ML-r²SCAN gives Tb₂Si₄P₃CN₃ (P4₂/m, #84) a mh of 0.81 m₀. ML-r2SCAN+rVV10 gives C₁₀H₁₀O₂S₂ (Cmm2, #35) a mh of 4.7 m₀. ML-r²SCAN gives Rb₃V₅O₁₄ (C2/c, #15) a mh of 13.3 m₀. ML-r2SCAN+U gives Mg₂PtHfO₆ (R3, #146) a mh of 3.2 m₀. ML-r2SCAN+U gives La2VSbN6 (P21/c) a mh of 1.53 m₀. ML-r2SCAN+rVV10 gives Cs₂Fe₃Se₄ (I4₁/acd, #142) a mh of 6.9 m₀. ML-r2SCAN+rVV10 gives C₁₂H₂₀Sn₂N₂OPt (P1̄, #2) a mh of 6.3 m₀. ML-r²SCAN gives Rb₂SiSe₂S (Cmc2₁, #36) a mh of 2.91 m₀.